Estimates, from a fitted model

For each compound: ML-estimated elastic constant C11 [GPa]; ML-estimated formation enthalpy [eV/atom]; ML-estimated polycrystalline bulk modulus [gigapascals]
Zr₃S₂, 217 -1.5 127
Nb0.8Mo0.2, 274 -0.06 187
Te₃Pd₂, 120 -0.36 70
Fm-3m TiRuNi, 292 -0.44 206
Ga₃CoAgSe₄S₂, 75 -0.65 47.8
Y2.8Ir1.2O6.91, 272 -2.9 161
AgBiF₄, 101 -2.0 64
Ba₃CoV₂O₉, 146 -2.8 90